Source of all values: a machine-learned model estimating the named method's output, not calculations or measurements. Some random noise has been added.

Note on B substituting for Ge sitting between the Yb3Si5 film and the Ge (100) surface (remark: an idealized interface): bulk-to-interface transfer energy (dopant energy at the best interface site minus that in the semiconductor) with estimated r²SCAN is -0.5 eV.
Using estimated HSE, we find that the binding energy (neutral pair from neutral constituents, positive = bound) for a nearest-neighbor $\mathrm{Mn_{Si}}$–$\mathrm{Sb_{N}}$ pair in β-Si$_{3}$N$_{4}$ is 2.4 eV.
What does estimated r²SCAN give for the segregation energy (dopant energy at the best interface site minus that inside the semiconductor) of the S_Si substitutional defect at the Si (111) face beneath a layer of ScRu (relaxed from COD 1523180) (remark: an idealized interface)? -2.43 eV.
With the estimated HSE functional, the binding energy (positive if they attract) (between neutral defects) for the Si_Te–Fᵢ complex in zinc telluride works out to about 2.18 eV.
For Ru (0001) on RuO2 (101) with a sheet density of 3.1e14 C atoms per cm² between them (remark: not checked against measurements), the impurity-modified work of separation at the estimated r²SCAN level of theory is 1.79 J m-2.
The pair binding energy for neutral defects (isolated defects minus complex) obtained with estimated HSE for an interstitial nitrogen atom next to tungsten incorporated on the gallium sublattice in GaAs is 2.7 eV.
Evaluating the best-site segregation energy for an interface between SrGe and Si (110) containing Ge at a site normally held by Si (remark: an idealized interface) with estimated r²SCAN gives about -0.1 eV.
If estimated r²SCAN is used for the Mo_i defect at the interface of Ge (111) with an overlayer of Os (remark: an idealized interface), the resulting segregation energy (energy change on moving the dopant from inside the semiconductor to its most stable interface site) is -2.2 eV.
Evaluating the interfacial work of separation (both surfaces relaxed, impurity retained by the one that binds it more strongly) for the Ni (111)/AlN (10-10) interface with F at an areal density of 4.9 nm^-2 (remark: this method failed its lab check) with estimated r²SCAN+rVV10 gives 1.9 J m-2.
For TiO2-terminated BaTiO3 (001) coated with Cu (001), with a sheet density of 8.8e14 O atoms per cm² at the boundary (remark: not checked against measurements), the estimated r²SCAN work of separation is 0.5 J m-2.
Using estimated HSE, we find that the binding energy for neutral defects (energy cost of separating the pair) for Zn on Al's site next to interstitial W in theta-Al2O3 (C2/m) is 6.5 eV.
